Surrogate-model predictions

compound, case, functional, result
monoclinic Ga2O3, interstitial H beside Cu substituting for Ga, estimated HSE06, binding energy for E_F pinned at the host's own trapped hole's level 0.14 eV
wurtzite GaN, one O atom in place of a host N atom next to the As-on-Ga substitution, ML-estimated HSE06, binding energy of the pair in charge state +1 0.88 eV